Estimated by a model fitted to DFT

| Formula | System | Functional | Complex binding energy (positive if bound) for Mg_Hf²⁻ + Re_Hf²⁺ ⇌ (Mg_Hf-Re_Hf)⁰ [eV] |
|---|---|---|---|
| monoclinic HfO₂ | Mg_Hf–Re_Hf center | ML-estimated DFT-HSE06 | 1.14 |